Surrogate-model predictions

Crystal; Symmetry; Case; Method; Result
sapphire (aluminium oxide); -; Te_O-Ge_Al complex; surrogate hybrid DFT (HSE06); pairing energy (neutral pair from neutral constituents, positive = bound) 0.83 eV
ordered Hf0.5Zr0.5O2; Pc, #7; Si_Zr-B_Hf complex, an ordered alloy; ML-predicted hybrid DFT (HSE06); pairing energy (n-type limit, EF = Ec, positive = bound) -0.03 eV